Predictions of a model fitted to DFT (not first-principles results):

Crystal  Method  Remark  E [GPa]
amorphous SiBScOxNy (Si:B:Sc = 79:14:7, O:N = 62:38)  ML-r²SCAN+rVV10  a learned potential made the glass  118
amorphous BSiOxNy (B:Si = 51:49, O:N = 89:11)  ML-r²SCAN+rVV10  a learned potential made the glass  49.6
amorphous Si18Te52S30  ML-r²SCAN+rVV10  a learned potential made the glass  15.9
amorphous Ba0.34Sb0.23Se0.43  ML-r²SCAN+rVV10  a learned potential made the glass  26.8